Estimates for ideal, clean interfaces

Compound, Functional, Work of separation [J/m²]
BeO(11-20) (P63mc) deposited on Te2SO7(010) (Pmn21), ML-predicted r²SCAN+rVV10, 0.28
Pm-3m YMg(100) on Fd-3m ZrMo2(111), ML-predicted r²SCAN+rVV10, 3.18